Values estimated by a neural network for possibly hypothetical materials (not calculations)

Compound  Symmetry  Functional  Elastic constant (C12) [GPa]
hexagonal Ag2AlMg3Y3  #189  ML-r²SCAN  40
tetragonal SnZn2  #139  ML-r²SCAN  50
hexagonal GaInTi  #189  ML-r²SCAN  71
monoclinic Ag2HgF8  #5  ML-r²SCAN  25
SrIrSi2  Cmcm  ML-r²SCAN  71
rhombohedral TiCr3AlSe8  #160  ML-r²SCAN  36
Li2MgUS4  P2/m  ML-r²SCAN  32
orthorhombic ordered In1.5Ga0.5Bi  #26  ML-r2SCAN+rVV10  33
hexagonal Tb4Bi6Sr  #174  ML-r²SCAN  37
Ti2YPtMn2  P-6m2  ML-r²SCAN  63
KLiFe2Si4O12  C2/m  ML-r2SCAN+U  52
hexagonal Pd7GaIn10Zn2  #186  ML-r²SCAN  78